Estimates for ideal, clean interfaces

SrP(10-10) [P-62m] covered by YCuS2(100) [Pnma]
functional: estimated r2SCAN+rVV10
work of separation: 0.99 J m⁻²

Pm-3m ThTe(110) on Pnma YScO3(001)
functional: estimated r2SCAN+rVV10
remark: this method failed a lab check: work of separation
work of separation: 1.88 J m⁻²

I4/m Zr5Te4(100) on I4/mmm MoSi2(110)
functional: estimated r2SCAN+rVV10
work of separation: 1.13 J m⁻²

BaTiO3(110) [P4mm] covered by Ru(10-10) [P63/mmc]
functional: estimated r2SCAN+rVV10
remark: this method failed a lab check: work of separation
work of separation: 1.67 J m⁻²

P63/mmc Hf(0001) on Fm-3m PtIn2(110)
functional: estimated r2SCAN+rVV10
work of separation: 3.21 J m⁻²

Ti3AlC(100) [Pm-3m] covered by WC(10-10) [P-6m2]
functional: estimated r2SCAN+rVV10
work of separation: 4.64 J m⁻²

Os(0001) [P63/mmc] covered by YP(100) [Fm-3m]
functional: estimated r2SCAN+rVV10
work of separation: 2.7 J m⁻²

Cmce Ga(100) on P63/m Sr3GaN3(0001)
functional: estimated r2SCAN+rVV10
remark: this method failed a lab check: work of separation
work of separation: 1.58 J m⁻²

Mg2PN3(100) [Cmc21] covered by WN(10-12) [P-6m2]
functional: estimated r2SCAN+rVV10
remark: this method failed a lab check: work of separation
work of separation: 2.58 J m⁻²

Ni(100) [Fm-3m] covered by Cr5B3(101) [I4/mcm]
functional: estimated r2SCAN+rVV10
work of separation: 5.18 J m⁻²

Sm2O2S(0001) [P-3m1] covered by BeS(110) [F-43m]
functional: estimated r2SCAN+rVV10
work of separation: 1.07 J m⁻²

ScNbO4(110) [P2/c] covered by LiB3O5(100) [Pna21]
functional: estimated r2SCAN+rVV10
work of separation: 1.29 J m⁻²